ML-r2SCAN+rVV10 with HSE06 band edges gives the AgMg (110)–Nb₂O₅ (100) (B-type pentoxide type) interface an E_c − E_F at the interface of 0.35 eV.
ML-r2SCAN+rVV10 with HSE06 band edges predicts that the CuPd (110)–SrSnO₃ (001) (orthorhombic perovskite type) interface has an E_c − E_F at the interface of 0.66 eV.
ML-r2SCAN+rVV10 with HSE06 band edges gives the Pd (111)–Ta₃N₅ (110) (pseudobrookite type) interface an E_c − E_F at the interface of 0.81 eV.
ML-r2SCAN+rVV10 with HSE06 band edges gives the Bi (0001)–YVO₄ (110) (zircon type) interface an E_c − E_F at the interface of 0.35 eV.
ML-r2SCAN+rVV10 with HSE06 band edges gives Ru(0001) on CaTiO3(100) (orthorhombic perovskite structure) an E_c − E_F at the interface of 0.27 eV.
ML-r2SCAN+rVV10 with HSE06 band edges gives the W (110)–Sr₂TiO₄ (001) (K2NiF4 type) interface an E_c − E_F at the interface of -0.19 eV.
ML-r2SCAN+rVV10 with HSE06 band edges predicts that the Cd (0001)–BAs (110) (zinc blende type) interface has an E_c − E_F at the interface of 1.46 eV.
ML-r2SCAN+rVV10 with HSE06 band edges predicts that the Ta (110)–La₂SiO₅ (100) (X1 oxyorthosilicate type) interface has an E_c − E_F at the interface of 1.82 eV.